Surrogate-model predictions

crystal & symmetry & system & method & binding energy evaluated at mid-gap [eV] \\
\hline
monoclinic HfO2 & P21/c & nearest-neighbour pair of an extra Mn atom between lattice sites and Zr on the Hf sublattice & ML-predicted HSE06 & 0.08 \\